V3Pt on Ge(111) / ML-r2SCAN with HSE06 band edges (remark: this method failed a lab check) / n-type SBH 0.57 eV
film of OsB₂ on 6H-SiC (0001) / ML-r2SCAN with HSE06 band edges (remark: this method failed a lab check) / n-type SBH 1.38 eV
TiAl2 on 6H-SiC(000-1) / ML-r2SCAN with HSE06 band edges (remark: this method failed a lab check) / n-type SBH 1.39 eV
film of Rh on AlN (101̄0) / ML-r2SCAN with HSE06 band edges (remark: this method failed a lab check) / n-type SBH 3.29 eV
ErSb on O-terminated diamond(001) / ML-r2SCAN with HSE06 band edges (remark: this method failed a lab check; 4f levels left out) / n-type SBH 3.42 eV
film of Ti₃AlC₂ on β-Ga₂O₃ (100) / ML-r2SCAN with HSE06 band edges (remark: this method failed a lab check) / n-type SBH 0.02 eV
film of FeNi₃ on AlGaN₂ (0001) / ML-r2SCAN with HSE06 band edges (remark: this method failed a lab check) / n-type SBH 2.25 eV
film of PdSb on c-BN (001) / ML-r2SCAN with HSE06 band edges (remark: this method failed a lab check) / n-type SBH 3.32 eV
ZrC on ZnTe(110) / ML-r2SCAN with HSE06 band edges (remark: this method failed a lab check) / n-type SBH 0.92 eV
film of Ru₂B₃ on CdTe (001) / ML-r2SCAN with HSE06 band edges (remark: this method failed a lab check) / n-type SBH 0.36 eV
Zr5Pb3 on β-Ga2O3(010) / ML-r2SCAN with HSE06 band edges (remark: this method failed a lab check) / n-type SBH 0.06 eV
film of Ti₂Pd₃ on GaN (0001̄) / ML-r2SCAN with HSE06 band edges (remark: this method failed a lab check) / n-type SBH 0.85 eV
film of IrO₂ on Si (001), with interfacial Mg / ML-r2SCAN with HSE06 band edges (remark: this method failed a lab check) / n-type SBH 0.55 eV
film of La₂Sn₅ on O-terminated diamond (001) / ML-r2SCAN with HSE06 band edges (remark: this method failed a lab check) / n-type SBH 4.00 eV
film of MoN on InGaP₂ (110) / ML-r2SCAN with HSE06 band edges (remark: this method failed a lab check) / n-type SBH 0.77 eV
Ti3SiC2 on Si(111) / ML-r2SCAN with HSE06 band edges (remark: this method failed a lab check) / n-type SBH 0.39 eV
film of Sc₃In on GaAs (001) / ML-r2SCAN with HSE06 band edges (remark: this method failed a lab check) / n-type SBH 0.27 eV
film of Li on AlN (101̄0) / ML-r2SCAN with HSE06 band edges (remark: this method failed a lab check) / n-type SBH 2.54 eV
film of Fe₅Si₃ on AlGaSb₂ (110) / ML-r2SCAN with HSE06 band edges (remark: this method failed a lab check) / n-type SBH 0.33 eV
film of YIn₃ on Si (111) / ML-r2SCAN with HSE06 band edges (remark: this method failed a lab check) / n-type SBH 0.32 eV
film of YGa₂ on Si (001), with interfacial N / ML-r2SCAN with HSE06 band edges (remark: this method failed a lab check) / n-type SBH 0.24 eV
film of CuS on CdSe (101̄0) / ML-r2SCAN with HSE06 band edges (remark: this method failed a lab check) / n-type SBH 0.22 eV
film of ScAu on AlGaN₂ (0001) / ML-r2SCAN with HSE06 band edges (remark: this method failed a lab check) / n-type SBH 1.63 eV
film of NbIr₃ on 3C-SiC (110) / ML-r2SCAN with HSE06 band edges (remark: this method failed a lab check) / n-type SBH 0.76 eV